| Formula | Space group | System | Functional | Remark | Result |
|---|---|---|---|---|---|
| amorphous Al0.38La0.37Mg0.25O1.375 | - | - | ML-r2SCAN with HSE06's shift | a learned potential made the glass; this method failed a lab check | predicted Eg (Tauc) 5.56 eV |
| triclinic Sc6SnTe5 | P1, No. 1 | - | ML-r2SCAN+rVV10 | - | predicted bandgap 0.00 eV |
| monoclinic SrLa2O4 | C2/m, No. 12 | Zr-on-La substitution | ML-r2SCAN+rVV10 with HSE06 band edges | further charges may be stable | (0/+) charge transition level above the VBM 4.54 eV |
| rhombohedral Hf2CBi | R-3m, No. 166 | - | ML-DFT-r2SCAN | - | elastic shear modulus 51 GPa |